Compound; Space group; System; Theory; Result
Ag2GeH6; R3; -; ML-r2SCAN shifted to the HSE06 gap; long-wavelength refractive-index anisotropy 0.03
Hf7Ti2Bi6; P-3c1; -; ML-DFT (r2SCAN); r.m.s. Fermi speed 2.8 ×10⁵ m/s
cubic boron phosphide; F-43m; -; ML-DFT (r2SCAN); vibrational Helmholtz free energy at 298 K 92 meV atom⁻¹
La8Zn2Sn; C2/m; -; ML-DFT (r2SCAN); average volume per atom 32 Å³ per atom
tetragonal Sc5Rh4Pt; P4/mmm; -; ML-DFT (r2SCAN); lightness (L*) 73
orthorhombic ThS3; Cmcm; -; ML-r2SCAN and r2SCAN+rVV10; n_max − n_min 0.47
monoclinic Cs3NaSb2; C2/c; 300 K; ML-r2SCAN+rVV10; median velocity of the phonons responsible for heat conduction 1.20 km/s
K3NaH4; Cmmm; -; ML-r2SCAN and HSE06; index of refraction (n) 1.59
triclinic Y4CoCr3O12; P-1; -; ML-r2SCAN+U; estimated slope of E_g versus the natural logarithm of volume 0.0 eV
(Se2)HgH5; C2; -; ML-r2SCAN+rVV10; single-crystal elastic constant C66 6 GPa
CoMn2V3(PO4)6; Pna21; -; ML-r2SCAN+U; density-of-states mass of conduction electrons 12 m0
SmCuGe; P63mc; -; ML-DFT (r2SCAN); electronic density of states at the Fermi level N(E_F) 0.22 per eV per atom